Machine-learning estimates, not calculations

| compound | case | method | remark | transition level above valence band (-2/-3) [eV] |
|---|---|---|---|---|
| monoclinic HfO2 | substitutional I on the O sublattice paired with a C_i interstitial | ML-HSE06 | shallow levels aren't counted | 5.04 |